Estimates from a network trained on simulations (not simulated directly).

## film of Rh(110) on Th(100)
ML-r²SCAN+rVV10 results
remark: this method failed a lab check
ideal work of separation: 5.03 J m-2

## film of OsSb₂(110) on HgCdO₂(100)
ML-r²SCAN+rVV10 results
remark: this method failed a lab check
ideal work of separation: 1.02 J m-2

## film of KMgF₃(100) on CuInSe₂(110)
ML-r²SCAN+rVV10 results
remark: this method failed a lab check
ideal work of separation: 0.35 J m-2

## film of V(110) on NdSF(001)
ML-r²SCAN+rVV10 results
remark: this method failed a lab check
ideal work of separation: 2.39 J m-2

## Fm-3m Ag(111) on I4/mmm Th2As2Te(102)
ML-r²SCAN+rVV10 results
remark: this method failed a lab check
ideal work of separation: 1.25 J m-2

## Fm-3m Ag(111) on P3121 GeO2(10-10), fit 2
ML-r²SCAN+rVV10 results
remark: this method failed a lab check
ideal work of separation: 1.67 J m-2

## film of rhombohedral Ga₂O₃(011̄2) on AlInP₂(112) [zincblende (110)]
ML-r²SCAN+rVV10 results
remark: this method failed a lab check
ideal work of separation: 1.26 J m-2

## film of Mo(100) on ScAlN₂(100) [wurtzite (11-20)]
ML-r²SCAN+rVV10 results
remark: this method failed a lab check
ideal work of separation: 2.85 J m-2

## film of Pd₃P₂S₈(0001) on Nb(110)
ML-r²SCAN+rVV10 results
remark: this method failed a lab check
ideal work of separation: 3.01 J m-2

## film of SrTiO₃(110) on BeS(110)
ML-r²SCAN+rVV10 results
remark: this method failed a lab check
ideal work of separation: 1.29 J m-2

## film of MoSi₂(110) on Ta₃AlC₂(0001)
ML-r²SCAN+rVV10 results
remark: this method failed a lab check
ideal work of separation: 4.99 J m-2

## film of Al(100) on bcc W(100), fit 4
ML-r²SCAN+rVV10 results
remark: this method failed a lab check
ideal work of separation: 4.82 J m-2